# Approximate values from a learned model for known or invented materials

At the ML-r²SCAN level, tetragonal Bi<sub>2</sub>Ca<sub>6</sub>Ba (P4/mmm) shows a plasma frequency of 2.00 eV.
According to ML-r²SCAN, monoclinic Ir<sub>2</sub>GaMnY<sub>2</sub> (Cm) (remark: without LO-TO splitting) has a highest zone-center phonon frequency of 239 cm⁻¹.
According to ML-r²SCAN, orthorhombic Co<sub>4</sub>SrB (Pmmm) has a resistivity at 300 K of 35.8 μΩ cm.
According to ML-r²SCAN, MnInGaBaO6 (Pna21) has a bulk modulus of 130 GPa.